Estimated by a model fitted to DFT

compound & theory & remark & work of separation (WoS) [J/m²] \\
\hline
P213 CoSi(100) on R3m RbIO3(11-20) & ML-r2SCAN+rVV10 & this method failed a lab check: work of separation & 1.84 \\
cubic NdSe (100)/MAX-phase Ti$_{2}$GaN (0001) interface & ML-r2SCAN+rVV10 & - & 2.13 \\
Pm-3n W(100) on Fm-3m Pb(100) & ML-r2SCAN+rVV10 & - & 2.66 \\
Pm-3n Nb3Au(100) on Pm-3m HoMg(110) & ML-r2SCAN+rVV10 & - & 3.02 \\